Estimates, from a fitted model

For each compound: ML-estimated electron affinity [eV]; ML-estimated Debye temperature [kelvins]; ML-estimated energy of formation [eV/atom]
SH5N2SnCl3: 3.7 217 -0.54
Zn1.87Sn0.13N2: 3.9 471 -0.06
Ba3AsN: 1.3 167 -0.99
Cs2ErI3Br2: 1.9 107 -1.90
Zn1.6Sn0.4N2: 4.0 468 -0.09
CdH8C2O2I2P4: 3.0 186 -0.42
As0.08P0.92: 4.0 305 -0.04
LaRb6P3: 1.1 159 -0.60
rubidium trichlorostannate [Pm-3m]: 3.5 173 -1.57
SnCBr2Cl3O5 [Pm-3m]: 4.2 154 -0.62
InH5CI3N2: 3.6 142 -0.35
RbDyZnS3: 1.4 237 -1.76
Zn0.64Sn1.36N2: 4.4 445 -0.07
FePd2Cl7: 5.6 182 -0.83
SbH5CBr3N2: 3.6 169 -0.31
Tb1.25Nd0.75S3: 4.7 292 -2.36